# Estimates from a network trained on simulations for materials that may not exist (not calculations)

With ML-r²SCAN+rVV10, we obtain for the (001) surface of MgIrBr6 in P42/m (from the bulk band edges) an ionisation energy of 6.78 eV.
With ML-r²SCAN+rVV10, we obtain for the (100) facet of CaCl$_{2}$O$_{2}$SrZn in P4$_{2}$/m (from the bulk band edges) an ionisation energy of 5.81 eV.